Surrogate-model predictions

α-quartz SiO2, nearest-neighbour pair of Y on the Si sublattice and one Mg atom in place of a host Si atom
functional: estimated HSE06
remark: shallow levels aren't counted
CBM-referenced depth of ε(0/-1): 5.18 eV